Learned estimates of DFT results for materials that may not exist:

Crystal  Space group  Method  Remark  Result
In4Ni4Sr3  I-43m  ML-r²SCAN  -  plasma frequency 2.67 eV
I4/m Zr5Te4(110) on Fm-3m SrO(100)  -  ML-r2SCAN+rVV10 with HSE06 band edges  this method failed a lab check  n-type Schottky barrier 0.92 eV